These calculated values have been blurred a little, so none is exact

HfZrO4 (hafnium zirconate) (space group #7), interstitial hydrogen complexed with tungsten replacing hafnium, alloy in an ordered configuration by approximate HSE06 → transition level above valence band (-1/-2) 4.59 eV
α-quartz SiO2 (space group P3221), Al on Si's site next to Al on Si's site by approximate HSE06 → binding energy (positive if they attract) (Al_Si(0) + Al_Si(+1) → Al_Si–Al_Si(+1)) 0.34 eV
alpha-aluminium oxide (space group #167), zirconium replacing aluminum complexed with yttrium replacing aluminum by approximate HSE06 → binding energy (positive if they attract) (between neutral defects) 0.48 eV
monoclinic HfO2 (space group P21/c), C on O's site next to interstitial Li by approximate HSE06 → transition level above valence band (0/-1) 2.72 eV
β-gallia, interstitial hydrogen complexed with carbon replacing oxygen by approximate HSE06 → binding energy (positive if they attract) (C_O(-2) + H_i(+1) → C_O–H_i(-1)) 2.37 eV
β-trisilicon tetranitride, C_i diffusion, -2 charge state by approximate r2SCAN → migration barrier (along [0 0 1]) 1.64 eV
4H-carborundum, missing silicon atom complexed with magnesium replacing silicon by approximate HSE06 (remark: Mg_Si–v_Si(+2) can rearrange into a lower defect; Mg_Si–v_Si can rearrange into a lower defect; at or just beyond a band edge in HSE06) → transition level above valence band (+2/+1) 0.57 eV
wurtzite GaN (space group P63mc), B on Ga's site next to interstitial N by approximate HSE06 → binding energy (positive if they attract) (between neutral defects) 1.92 eV